Estimated by a model fitted to DFT

| Crystal | Space group | Case | Method | Remark | Result |
|---|---|---|---|---|---|
| wurtzite GaN | - | C_Ga-F_N pair | ML-estimated HSE06 | shallow levels aren't counted | transition level for +1/0 relative to the VBM 3.17 eV |
| zinc-blende InP | F-43m | 1NN complex of Sn on the In sublattice with Cl occupying one P site | ML-HSE06 | shallow levels aren't counted | (+3/+2) level measured from the valence band maximum 0.43 eV |
| bixbyite In2O3 | - | substitutional Y on the In sublattice beside Si in place of one O atom | ML-HSE06 | shallow levels aren't counted | transition level above valence band (+5/+4) 1.06 eV |
| monoclinic HfO2 | - | first-neighbour pair formed by F occupying one O site and the Co interstitial | ML-predicted HSE06 | shallow levels aren't counted | +2/+1 thermodynamic level (from VBM) 3.82 eV |
| rhombohedral LaAlO3 | - | Be on La's site next to Ga on Al's site | ML-HSE06 | shallow levels aren't counted | +1/0 level relative to the VBM 0.57 eV |
| Si2N2O | Cmc21 | interstitial carbon next to a sodium atom at an interstitial site | ML-predicted HSE06 | shallow levels aren't counted | thermodynamic charge transition level (+2/+1) from the valence band 1.32 eV |
| wurtzite AlN | P63mc | boron replacing an aluminum atom next to potassium at an aluminum site | ML-HSE06 | shallow levels aren't counted | location of ε(+1/0) above the valence band edge 0.83 eV |
| fluorite CeO2 | - | La_Ce-Na_i pair | ML-predicted HSE06 | shallow levels aren't counted | energy of the +1/0 transition above the valence band top 0.55 eV |
| α-Al2O3 | - | Ta substituting for Al paired with Cl occupying one O site at nearest-neighbour distance | ML-predicted HSE06 | shallow levels aren't counted | transition level above valence band (+2/+1) 5.14 eV |
| α-CaF2 | - | C occupying one F site next to a single Sr atom replacing Ca | ML-HSE06 | shallow levels aren't counted | E(-1/-2) − E_VBM 6.65 eV |
| cubic diamond (C) | - | nearest-neighbor pair of interstitial O and Al replacing a C atom | estimated HSE06 | shallow levels aren't counted | ε(-1/-3) − E_V 4.68 eV |
| wurtzite ZnO | - | substitutional Ga on the O site in the first coordination shell of substitutional Fe on the Zn site | surrogate HSE06 | shallow levels aren't counted | thermodynamic charge transition level (+3/+2) from the valence band 0.63 eV |
| monoclinic ZrO2 | - | Ga on Zr's site next to W on Zr's site | ML-predicted HSE06 | shallow levels aren't counted | transition level above valence band (+1/0) 3.24 eV |
| diamond-cubic Ge | Fd-3m | complex of S substituting for Ge and a single Na interstitial at nearest-neighbour separation | ML-HSE06 | shallow levels aren't counted | transition level above valence band (+1/-1) 0.72 eV |
| 2H-WS2 | - | Cu_W-Mn_i pair | ML-estimated HSE06 | shallow levels aren't counted | +1/0 thermodynamic level (from VBM) 0.13 eV |
| anatase TiO2 | - | interstitial Cl next to interstitial F | ML-predicted HSE06 | shallow levels aren't counted | energy of the +1/0 transition above the valence band top 1.06 eV |